Estimates from a network trained on simulations for materials that may not exist (not simulated directly).

When the (210) facet of orthorhombic ZrNiSi (space group Pnma) is calculated with ML-BEEF-vdW, on RPBE's structures, the O adsorption energy (BEEF-vdW) is -1.59 eV. When the (100) facet of cubic Mn3Co16Si4B8Ru (space group P-43m) is calculated with ML-RPBE, the S adsorption energy (RPBE) is -2.09 eV. We ran ML-RPBE on the (010) facet of monoclinic CuSb2As3 (space group Cc) and found that its energy of adsorption of CO (GGA-RPBE) is -0.28 eV. We ran ML-RPBE on the (110) facet of tetragonal TmPt4P2 (space group P42/mnm) and found that its H adsorption energy (RPBE) is -0.38 eV. We ran ML-RPBE on the (101) facet of tetragonal ZrNiRu2B (space group P4/mmm) and found that its N adsorption energy (RPBE) is -1.11 eV. We ran an ML model of the study of adsorption in HSE06 (starting from r2SCAN's structures) on the (101) facet of tetragonal LaZn11In2Co6 (space group I4mm) and found that its E_ads(H) from HSE06 is -0.56 eV. We ran ML-RPBE on the (110) facet of orthorhombic Ta4NiP (space group Pmc21) and found that its N adsorption energy (RPBE) is -2.20 eV. We ran ML-RPBE on the (201) surface of YTa3C4 (space group Cmmm) and found that its energy of adsorption of H2O (GGA-RPBE) is -0.47 eV.